Estimates for ideal, clean interfaces

formula, theory, remark, result
film of NbAu2(10-10) on Zr5Al3C(10-11), ML-estimated r²SCAN+rVV10, -, separation work 4.44 J/m²
Nb(110) on a LaPO4(010) substrate, ML-estimated r²SCAN+rVV10, this method failed a lab check: a work of adhesion's change between two substrates, ideal work of separation (W_sep) 0.93 J/m²
Im-3 IrAs3(100) on Fm-3m MgSe(100), ML-estimated r²SCAN+rVV10, -, separation work 0.39 J/m²
I-42d SiO2(110) on Fm-3m Na2Se(110), ML-estimated r²SCAN+rVV10, -, separation work 1.7 J/m²
Fm-3m NbN(100) on Fm-3m Co(110), ML-estimated r²SCAN+rVV10, -, separation work 2.53 J/m²
film of NaMgF3(101) on hexagonal GaN(11-20), ML-estimated r²SCAN+rVV10, -, separation work 1.52 J/m²
film of SrSb2O6(10-12) on SrZnF4(001), ML-estimated r²SCAN+rVV10, -, separation work 1.22 J/m²
film of Nb3Se4(10-10) on Ni2B(110), ML-estimated r²SCAN+rVV10, -, separation work 2.01 J/m²
P-31c Ti3O(10-10) on Fd-3m PrMg2(111), ML-estimated r²SCAN+rVV10, -, separation work 2.32 J/m²
film of IrO2(101) on VIr3(111), ML-estimated r²SCAN+rVV10, -, separation work 3.81 J/m²
film of BaAg2(011) on Tc(10-10), ML-estimated r²SCAN+rVV10, -, separation work 2.32 J/m²
film of Si(100) on Ba3TiS5(001), ML-estimated r²SCAN+rVV10, -, separation work 1.1 J/m²